Values estimated by a neural network for possibly hypothetical materials (not first-principles results)

β-Al1.5In0.5O3/β-AlIn0.5Ga0.5O3 on β-Al0.25In0.25Ga1.5O3(010) by an ML model of a dielectric-dependent hybrid+SOC (remark: this method failed a lab check) -> valence band offset of the first layer with respect to the second layer -0.17 eV